Machine-learning estimates for known or invented materials:

Compound	Method	Remark	Zero-frequency dielectric constant
amorphous Ta<sub>0.84</sub>B<sub>0.16</sub>O<sub>2.34</sub>	ML-DFT (r2SCAN)	a learned potential made the glass	16.6